Properties predicted by machine learning for known or invented materials (not calculations):

Formula, Symmetry, Case, Theory, Remark, Result
tetragonal LaBr3, "I4/m, No. 87", at 300 K, ML-r2SCAN+rVV10, -, tunnelling contribution as a percentage of thermal conductivity 10.6
Pt2Bi2O, P21/m, -, ML-r2SCAN+rVV10, -, mean imaginary part of the interband dielectric function from 800 to 2500 nm 29.0
rhombohedral Rb2NiIr3O12, "R-3m, No. 166", -, ML-DFT (r2SCAN), -, real permittivity ε′ at 633 nm 0.9
monoclinic C6H8Br2I4N4Pd, "C2/c, No. 15", -, ML-r2SCAN+rVV10, -, energy difference between the first and second conduction bands 0.01 eV
hexagonal Sc2Fe3Pd, "P63/mmc, No. 194", -, ML-DFT (r2SCAN), -, reflectance at the dip minimum 46.9 %
monoclinic SnPO3F, "P21/c, No. 14", vanadium at the Sn position, ML-hybrid DFT (HSE06), further charges may be stable, E_CBM - E(0/+) 2.86 eV
hexagonal ZnGa2BiPd8, "P-6m2, No. 187", -, ML-DFT (r2SCAN), -, cohesive energy with SOC 3.87 eV per atom
triclinic Rb2Dy9U3I7O32, "P-1, No. 2", -, ML-r2SCAN shifted to the HSE06 gap + spin-orbit coupling, -, coefficient of direct absorption for 589 nm light 0.1 per μm
Zr6MgZn5, Cmmm, -, ML-DFT (r2SCAN), -, reflectivity for light of wavelength 450 nm 55.0 %
weberite-type Ag2NiAlF7, -, -, ML-DD-r2SCANH with spin-orbit coupling, -, Eg^dir − Eg (DD-r2SCANH) 0.006 eV
triclinic MnTaO3F, "P-1, No. 2", -, ML-r2SCAN+U, -, estimated derivative of the band gap with respect to ln V 5.21 eV
hexagonal LaZr2Rh2, "P63/mmc, No. 194", -, ML-DFT (r2SCAN), -, second-order elastic constant C33 135 GPa
orthorhombic AgMgGaSi, "Pmmm, No. 47", -, ML-DFT (r2SCAN), -, plasmonic quality factor −ε1/ε2 at 633 nm 0.52
TiPd3Mg, Cmcm, -, ML-DFT (r2SCAN), -, product of electrical resistivity ρ and carrier mean free path λ 14.9 ×10⁻¹⁶ Ω m²
trigonal Ga2Te2MoRh2, "P-3, No. 147", -, ML-r2SCAN+rVV10, -, C_abs/V of a small sphere in water (700–1350 nm) 4.23 μm²/μm³
Ba3Co8Al, R3m, -, ML-DFT (r2SCAN), -, highest plasma frequency ωp in any direction 2.57 eV
orthorhombic Na4Zn2BiP, "Amm2, No. 38", -, ML-DFT (r2SCAN), -, band gap Eg neglecting spin-orbit coupling (r2SCAN) 0.51 eV
Na2Sn2S3, Cm, at 300 K, ML-r2SCAN+rVV10, -, median MFP of heat-carrying phonons 11.8 nm
CaCd4PoO7, P21, at 300 K, ML-DFT (r2SCAN), -, lattice thermal conductivity of a polycrystal with 100 nm grains 1.65 W/mK
tetragonal Ca2Sn9Mo3PtRh4, "P-4m2, No. 115", -, ML-DFT (r2SCAN), -, absorptive part of the interband relative permittivity at 1.25 eV 22.7
LiBa3RuO6, R-3c, -, ML-DFT (r2SCAN), -, effective mass of electrons in the (001) plane 6.9 m_e
triclinic C6F8La2O4, "P-1, No. 2", -, ML-r2SCAN+rVV10, -, density of states effective mass for electrons 11.7 m_e
monoclinic KNa2HfScF10, "C2/m, No. 12", -, ML-DFT (r2SCAN), -, density of states effective mass for electrons 11.5 m_e
AlAs0.75Sb0.25/In0.5Al0.5As on InP(001), -, -, ML-HSE06 + spin-orbit coupling, -, estimated Eg(first layer) 1.50 eV